ML-DFT (r2SCAN) gives AgP3O8 (space group C2/m) a below-gap reflectance of 0.0580.
ML-DFT (r2SCAN) gives MgBe2S3 (space group P-1) a below-gap reflectance of 0.131.
ML-r²SCAN+U predicts that rhombohedral CuNiO3 (space group #148) has a below-gap reflectance of 0.385.
ML-hybrid DFT (HSE06) gives orthorhombic Ba2ZnZrS5 (space group #36) a below-gap reflectance of 0.165.